Machine-learning estimates for real and hypothetical materials (not calculations):

[ML-r2SCAN+rVV10] rhombohedral Y6Te7Pb3Se8 (R-3m): electron effective mass = 0.5 m_e
[ML-PBEsol] orthorhombic Sr2CuGeSi2 (Fmmm): resistivity at 300 K = 53 μΩ cm
[ML-RPBE] cubic Ba2Cr3O9 (I23), (110) facet: adsorption energy of H by RPBE = -1.0 eV
[ML-r2SCAN with HSE06 band edges] orthorhombic Lu2WO6 (P212121), W-site Mn (remark: further charges may be stable): transition level above valence band (0/-1) = 1.4 eV
[ML-r²SCAN] tetragonal strontium zinc oxide (SrZnO2) (P-4m2), (100) facet: surface energy = 0.8 J/m2
[ML-r2SCAN+rVV10] As2Te3(001)/MnTe(10-12) stack (remark: this method failed a lab check): work of separation = 0.4 J/m²
[ML-r2SCAN+U, with HSE06's ε∞] monoclinic Ca2Nb3O9 (Cc): static dielectric constant = 46
[ML-r²SCAN] CaAl3Ge4Pd2 (Cmmm): predicted band gap = 0.0 eV
[ML-HSE06] monoclinic Rb2CdO2 (P21/c): predicted band gap = 2.5 eV
[ML-r2SCAN+rVV10 with HSE06 band edges] I-4 Ti3Ge(110) on Fm-3m YN(100) (remark: this method failed a lab check): electron barrier = -0.3 eV
[ML-r²SCAN] rhombohedral BaTi4(PO4)6 (R-3), (01-12) facet, from the bulk band edges: ionization potential = 8.7 eV
[ML-r2SCAN+rVV10] tetragonal U3Si4 (I4/mmm), (103) facet: surface energy = 1.6 J/m2
[ML-r²SCAN] cubic Ra2InNbO6 (Fm-3m): shear modulus = 84 GPa
[ML-HSE06] triclinic Ba8Sr3CaCl24 (P-1): predicted band gap = 6.6 eV
[ML-r²SCAN] V4Cr3Co (Pmmm), (010) surface: surface energy = 2.6 J/m2
[ML-r²SCAN] orthorhombic CsK3Pu2Mg4O12 (Imm2): hole mass = 10 m_e
[ML-r²SCAN] orthorhombic Sm2ScCo3N6 (Ama2) (remark: 4f levels left out): predicted band gap = 0.0 eV
[ML-r²SCAN] trigonal Sr4Ca2Th3O10S2 (P-3): bulk modulus = 91 GPa
[an ML model of a dielectric-dependent hybrid with spin–orbit coupling] β-(AlxGa1−x)2O3 (x = 0.375)–β-(AlxIn1−x)2O3 (x = 0.75) heterointerface, coherently strained to (−201)-oriented β-Ga2O3 (remark: this method failed a lab check): hole barrier from the first layer into the second = -0.1 eV
[ML-r2SCAN with HSE06 band edges] β-Ga2O3(100) with a ReO3 overlayer (remark: this method failed a lab check): electron barrier = 2.2 eV
[ML-r²SCAN] amorphous SiO2/HfO2 with an oxide layer of 50% Eu and 50% Mg (remark: a learned potential made the glass; this method failed a lab check; the HfO2 is largely crystalline): threshold shift = -0.40 V
[an ML model of a dielectric-dependent hybrid with spin–orbit coupling] β-Al1.5Ga0.5O3/β-Al0.5In0.5GaO3 on β-Al0.25Ga1.75O3(−201) (remark: this method failed a lab check): hole barrier from the first layer into the second = -0.8 eV
[ML-r2SCAN+rVV10 with HSE06 band edges] 1L-WSe2 contacted by Sb(0001) (remark: this method failed a lab check): electron barrier = 0.6 eV
[ML-r²SCAN] monoclinic Sc2CuGe2 (C2/m), (31-1) facet: surface energy = 1.3 J/m2
[ML-r2SCAN+D3] a-GaGeSbS (atomic ratio Ga:Ge:Sb:S = 15:7:10:68) (remark: a learned potential made the glass): predicted gap without tail states = 1.8 eV
[ML-r2SCAN+rVV10 with HSE06 band edges] Ag2F(01-11) deposited on tetragonal HfO2(101) (remark: this method failed a lab check): electron barrier = 3.2 eV
[ML-r2SCAN+rVV10] amorphous Si80Zr9B7Ca4 oxide (remark: a learned potential made the glass): formation energy = -3.0 eV/atom
[ML-HSE06 on a learned potential's paths] Ti2Cu3Hg2O8 (Pca21), O migration by the vacancy mechanism, charge: -2, path: the easiest: migration barrier = 0.6 eV
[ML-r²SCAN] V2NAs (P63/mmc), As and V on each other's sites, charge: 0: energy to exchange two nearby atoms = 5.5 eV
[ML-HSE06 with spin–orbit coupling] AlxGa1−xSb (x = 0.6875)–InxAl1−xSb (x = 0.125) heterointerface, coherently strained to (001)-oriented In0.375Al0.625As (remark: this method failed a lab check): hole barrier from the first layer into the second = 0.1 eV
[ML-r²SCAN] orthorhombic LaPr3Cd4Cu3Ni (Pmmm) (remark: 4f levels left out): predicted band gap = 0.0 eV
[ML-r²SCAN] monoclinic SrMgSn2N4 (Pm): electronic permittivity = 6.1